Estimated by a model fitted to DFT

formula, system, method, binding energy associated with v_O(0) + Mn_i(0) → v_O–Mn_i(0) [eV]
polar orthorhombic HfO2, complex of the O vacancy and a Mn interstitial, estimated HSE06, 1.09